Rough figures, taken from calculations and perturbed at random.

For Mo0.75W0.25Se2 on WSSe (remark: this method failed a lab check: barrier for holes), we find the approximate r²SCAN+rVV10 with HSE06 band edges valence-band offset (bottom layer minus the top layer) to be 0.47 eV.
Going by approximate r²SCAN+rVV10 with HSE06 band edges, the valence-band offset (bottom layer minus the top layer) for GeS/PtSe<sub>2</sub> bilayer (remark: this method failed a lab check: barrier for holes) should be about -0.4 eV.
We report the approximate r²SCAN+rVV10 with HSE06 band edges valence-band offset (bottom layer minus the top layer) for PdS2 on ZrSeS (remark: this method failed a lab check: barrier for holes) as 0.68 eV.
Approximate r²SCAN+rVV10 with HSE06 band edges | LaOBr/BiTeCl bilayer (remark: this method failed a lab check: barrier for holes) | valence-band offset (bottom layer minus the top layer) | 0.8 eV
Within approximate r²SCAN+rVV10 with HSE06 band edges, the valence-band offset (bottom layer minus the top layer) for WSeS/PtTeS bilayer (remark: this method failed a lab check: barrier for holes) comes to about -0.48 eV.
Approximate r²SCAN+rVV10 with HSE06 band edges | SnSe<sub>2</sub>/WTe<sub>2</sub> bilayer (remark: unreliable, as it has next to no gap; this method failed a lab check: barrier for holes) | valence-band offset (bottom layer minus the top layer) | 1.42 eV
Checked the approximate r²SCAN+rVV10 with HSE06 band edges valence-band offset (bottom layer minus the top layer) for ZrSeS/MoTeS bilayer (remark: this method failed a lab check: barrier for holes) and got -0.50 eV.
When MgBr<sub>2</sub>/WTeSe bilayer (remark: this method failed a lab check: barrier for holes) is treated with approximate r²SCAN+rVV10 with HSE06 band edges, the valence-band offset (bottom layer minus the top layer) is about 2.92 eV.
